Ti2Nb3Co3Rh3O20 (P42nm) by ML-r²SCAN+U+rVV10 => E$_{f}$ -2.17 eV/atom
K$_{3}$CaHg$_{2}$F$_{9}$ (potassium calcium mercury fluoride) (P$\bar{3}$m1) by ML-r2SCAN => E$_{f}$ -2.66 eV/atom
Zr2RhGa2 (C2/m) by ML-r2SCAN => E$_{f}$ -0.77 eV/atom
SrLaCuSi3 (Fmmm) by ML-r2SCAN => E$_{f}$ -0.65 eV/atom
Co$_{2}$Ni$_{4}$MoRu$_{2}$O$_{12}$ (Imma) by ML-HSE06 => E$_{f}$ -1.33 eV/atom
Sc$_{3}$Sn$_{5}$F$_{19}$ (scandium tin fluoride) (I4$_{1}$/a) by ML-r2SCAN => E$_{f}$ -3.22 eV/atom
Rb$_{3}$CaY$_{3}$Te$_{7}$ (rubidium calcium yttrium telluride) (R3m) by ML-r²SCAN+rVV10 => E$_{f}$ -1.67 eV/atom
Ti$_{2}$W$_{7}$N$_{10}$ (titanium tungsten nitride) (P$\bar{6}$2m) by ML-r2SCAN => E$_{f}$ -0.80 eV/atom